amorphous Hf81Zr19 oxynitride with 50% N | ML-r²SCAN+rVV10 (remark: a learned potential made the glass) | formation energy per atom: -2.7 eV per atom
amorphous Al63Ge22Si15 oxide | ML-r²SCAN with HSE06's shift (remark: a learned potential made the glass; this method failed a lab check) | estimated Tauc band gap: 5.0 eV